{"compound": "melt-quenched amorphous GeAsSbTe (atomic ratio Ge:As:Sb:Te = 41:9:17:33)", "method": "ML-r²SCAN+D3", "remark": "a learned potential made the glass", "estimated band gap excluding tail states [eV]": 0.99}
{"compound": "melt-quenched amorphous Si–Sr–La–O (17.8 at.% Si, 15.4 at.% Sr, 6.3 at.% La and 60.5 at.% O)", "method": "ML-DFT-HSE06", "remark": "a learned potential made the glass", "estimated band gap including tail states [eV]": 5.40}
{"compound": "melt-quenched amorphous GaGeSiS (atomic ratio Ga:Ge:Si:S = 13:14:16:57)", "method": "ML-DFT-HSE06", "remark": "a learned potential made the glass", "estimated band gap excluding tail states [eV]": 2.72}
{"compound": "amorphous Si89La11 oxynitride with 30% N", "method": "ML-DFT-HSE06", "remark": "a learned potential made the glass", "estimated band gap including tail states [eV]": 4.52}
{"compound": "melt-quenched amorphous Te–Sc–O (27.3 at.% Te, 7.3 at.% Sc and 65.5 at.% O)", "method": "ML-DFT-HSE06", "remark": "a learned potential made the glass", "estimated band gap including tail states [eV]": 3.52}
{"compound": "melt-quenched amorphous Si–Ta–Y–O (24 at.% Si, 5.9 at.% Ta, 3 at.% Y and 67.2 at.% O)", "method": "ML-DFT-r2SCAN", "remark": "a learned potential made the glass", "estimated band gap including tail states [eV]": 4.13}
{"compound": "amorphous Al44Si34Y22 oxide", "method": "ML-DFT-HSE06", "remark": "a learned potential made the glass", "estimated band gap including tail states [eV]": 5.60}
{"compound": "melt-quenched amorphous Al–Si–La–O (24.2 at.% Al, 10.6 at.% Si, 3 at.% La and 62.1 at.% O)", "method": "ML-DFT-r2SCAN", "remark": "a learned potential made the glass", "estimated band gap including tail states [eV]": 4.25}
{"compound": "melt-quenched amorphous Sr–Si–Mg–O–N (20.1 at.% Sr, 17 at.% Si, 7.6 at.% Mg, 42.6 at.% O and 12.7 at.% N)", "method": "ML-DFT-r2SCAN", "remark": "a learned potential made the glass", "estimated band gap including tail states [eV]": 2.79}
{"compound": "melt-quenched amorphous Si–Mg–O–N (23.1 at.% Si, 20.5 at.% Mg, 36.1 at.% O and 20.3 at.% N)", "method": "ML-DFT-HSE06", "remark": "a learned potential made the glass", "estimated band gap including tail states [eV]": 4.11}
{"compound": "amorphous Al51Si49 oxynitride with 19% N", "method": "ML-DFT-r2SCAN", "remark": "a learned potential made the glass", "estimated band gap including tail states [eV]": 3.66}
{"compound": "melt-quenched amorphous GaGeTe (atomic ratio Ga:Ge:Te = 6:38:56)", "method": "ML-DFT-HSE06", "remark": "a learned potential made the glass", "estimated band gap excluding tail states [eV]": 1.26}
{"compound": "melt-quenched amorphous Si–Ti–O (28.3 at.% Si, 5 at.% Ti and 66.7 at.% O)", "method": "ML-DFT-HSE06", "remark": "a learned potential made the glass", "estimated band gap including tail states [eV]": 5.29}
{"compound": "melt-quenched amorphous GaSe4", "method": "ML-DFT-HSE06", "remark": "a learned potential made the glass", "estimated band gap excluding tail states [eV]": 1.84}
{"compound": "melt-quenched amorphous Si–Ta–Y–O–N (24.2 at.% Si, 8 at.% Ta, 4 at.% Y, 42.8 at.% O and 21.1 at.% N)", "method": "ML-DFT-r2SCAN", "remark": "a learned potential made the glass", "estimated band gap including tail states [eV]": 2.65}
{"compound": "amorphous Sb53Gd30Sc17 oxynitride with 23% N", "method": "ML-DFT-HSE06", "remark": "a learned potential made the glass", "estimated band gap including tail states [eV]": 3.11}